Approximate values: calculated results with some random noise added.

The approximate r2SCAN+rVV10 result for the unrelaxed separation energy per unit area of an Au(110) contact to monolayer PtS₂ is 1.0 J m⁻².
Entry for Bi substituting for Ge or Si at the Si₀.₇₅Ge₀.₂₅/Si(001) heterointerface (1.69 x 10^14 cm^-2) (remark: the alloy is an ordered stand-in): approximate HSE dopant energy at the interface relative to that in bulk Si₀.₇₅Ge₀.₂₅ = 0.02 eV.
The value we adopt for the approximate r2SCAN (VASP, relaxed) energy change on segregation from the bulk of C substituting for Si in the film (site 11, 4 Ti and 3 Si neighbors) of the amorphous Ti₀.₅₀Si₀.₅₀/Si contact (wide sample 5) is about -0.8 eV.
Question: For In migration by the interstitial mechanism in ZrO2 (P21/c, monoclinic, charge +3), what is the upper bound on the 3D migration barrier in approximate r²SCAN? Answer: about 1.90 eV.
Approximate r²SCAN | He migration by the interstitial mechanism in GeO2 (P3121, α-quartz, charge 0) | upper bound on the 3D migration barrier | about 0.97 eV
In approximate r2SCAN+rVV10 with HSE06 band edges, the valence band offset of GeTe with respect to MoTe₂ associated with Fm-3m GeTe(100) on P63/mmc MoTe2(0001) is 0.63 eV.
